crystal  space group  theory  result
RbS<sub>3</sub>  P2<sub>1</sub>/c  ML-r²SCAN  maximum phonon wavenumber 523 cm^-1
ZrTi<sub>4</sub>Te<sub>8</sub>  R-3m  ML-r²SCAN  average acoustic velocity 2.6 km s⁻¹
Zr<sub>3</sub>Nb<sub>2</sub>Sn<sub>3</sub>  P6<sub>3</sub>/mcm  ML-r²SCAN  cohesive energy per atom 5.4 eV/atom
Ba<sub>2</sub>Sc(CO<sub>3</sub>)<sub>2</sub>F<sub>3</sub>  Pbcn  ML-HSE06  optical birefringence 0.07